Machine-learning estimates, not calculations

Compound & Theory & Remark & Result \\
\hline
ZrN(100) (Fm-3m)/K2SnCl6(100) (Fm-3m) interface & ML-predicted r²SCAN+rVV10 & this method failed a lab check: work of separation & work of separation (WoS) 0.44 J/m2 \\
RbTmO2(0001) (R-3m)/InSe(0001) (P-6m2) interface & ML-predicted r²SCAN+rVV10 & - & work of separation (WoS) 0.28 J/m2 \\
Co2AlSi2(0001) (P-3m1)/LiF(100) (Fm-3m) interface & ML-predicted r²SCAN+rVV10 & this method failed a lab check: work of separation & work of separation (WoS) 0.31 J/m2 \\
Rh2S3(100) (Pbcn)/ZnTe(100) (F-43m) interface & ML-predicted r²SCAN+rVV10 & - & work of separation (WoS) 1.06 J/m2 \\
Zr2Se(110) (Pnnm)/Au(110) (Fm-3m) interface & ML-predicted r²SCAN+rVV10 & - & work of separation (WoS) 3.29 J/m2 \\
P42/mnm V8N(100) on F-43m YNiSb(100) & ML-predicted r²SCAN+rVV10 & this method failed a lab check: work of separation & work of separation (WoS) 3.03 J/m2 \\
B6O(0001) (R-3m)/LiO(0001) (P6_3/mmc) interface & ML-predicted r²SCAN+rVV10 & - & work of separation (WoS) 0.7 J/m2 \\
YZn(100) (Pm-3m)/ScB12(100) (Fm-3m) interface & ML-predicted r²SCAN+rVV10 & - & work of separation (WoS) 3.9 J/m2 \\
LaNbO4(22-1) (C2/c)/CdCl2(0001) (R-3m) interface & ML-predicted r²SCAN+rVV10 & - & work of separation (WoS) 0.52 J/m2 \\
TbZn(110) (Pm-3m)/HfSi(210) (Pnma) interface & ML-predicted r²SCAN+rVV10 & - & work of separation (WoS) 2.44 J/m2 \\
YH2(111) (Fm-3m)/CuTe(001) (Pmmn) interface & ML-predicted r²SCAN+rVV10 & - & work of separation (WoS) 1.05 J/m2 \\
TiSi2(021) (Cmcm)/ZrRu(100) (Pm-3m) interface & ML-predicted r²SCAN+rVV10 & - & work of separation (WoS) 4.71 J/m2 \\
W(111) (Pm-3n)/K3Bi(10-10) (P6_3/mmc) interface & ML-predicted r²SCAN+rVV10 & this method failed a lab check: work of separation & work of separation (WoS) 1.38 J/m2 \\
NiSb(0001) (P6_3/mmc)/VH2(111) (Fm-3m) interface & ML-predicted r²SCAN+rVV10 & - & work of separation (WoS) 2.64 J/m2 \\
TaN(100) (Fm-3m)/SrSn(010) (Cmcm) interface & ML-predicted r²SCAN+rVV10 & - & work of separation (WoS) 0.84 J/m2 \\
Ag(111) on CdF2(110) (fluorite structure) & ML-predicted r²SCAN+rVV10 & this method failed a lab check: a work of adhesion's change between two substrates & interfacial cleavage energy 0.91 J/m2 \\